# Learned estimates of DFT results (not first-principles results)

We ran ML-r2SCAN+rVV10 on C18H17IO3 (P21, no. 4) (remark: without LO-TO splitting) and found that its highest optical phonon frequency at Γ is 3175 cm⁻¹.
We ran ML-DFT (r2SCAN) on barium nitridoborate (Ba3B2N4) (P212121, no. 19) (remark: without LO-TO splitting) and found that its highest optical phonon frequency at Γ is 1741 cm⁻¹.
When Ca3Ta2O8 (C2/c, no. 15) is calculated with ML-DFT (r2SCAN) (remark: without LO-TO splitting), the highest optical phonon frequency at Γ is 812 cm⁻¹.
We ran ML-r2SCAN+rVV10 on Sn2GeSe3 (P3m1, no. 156) (remark: without LO-TO splitting) and found that its highest optical phonon frequency at Γ is 176 cm⁻¹.